ML-r²SCAN predicts that NaHWO₄ [Cm] has an electron polaron effective mass of 13.8 mₑ.
ML-r²SCAN predicts that Ba₂Na₈V₂O₁₁ [C2/c] has an electron polaron effective mass of 13.8 mₑ.
ML-r2SCAN+rVV10 and r2SCAN predicts that Rb10Tl5Se6BrCl2 [P21/c] has an electron polaron effective mass of 1.15 mₑ.
ML-r²SCAN predicts that CdMg2S3 [Fdd2] has an electron polaron effective mass of 0.297 mₑ.
ML-r²SCAN predicts that CaAl₂Te₂SeS [P6₃mc] has an electron polaron effective mass of 0.64 mₑ.
ML-r²SCAN predicts that Rb2LiIrH6 [P-3m1] has an electron polaron effective mass of 2.37 mₑ.
ML-r2SCAN+rVV10 and r2SCAN gives PInIO [Cc] an electron polaron effective mass of 0.90 mₑ.
ML-r²SCAN gives Sr₂Ag₂TeSeF₂ [P4mm] an electron polaron effective mass of 0.374 mₑ.
ML-r2SCAN+rVV10 and r2SCAN predicts that La₂SbPSe₄ [P1] has an electron polaron effective mass of 0.77 mₑ.
ML-r²SCAN gives SrCaAl2O5 [Ima2] an electron polaron effective mass of 0.78 mₑ.
ML-r2SCAN+rVV10 and r2SCAN predicts that Cs15Li4Be2Se6Br11 [I4/mcm] has an electron polaron effective mass of 0.87 mₑ.
ML-r²SCAN predicts that Zn₂HfO₄ [Pnma] has an electron polaron effective mass of 0.51 mₑ.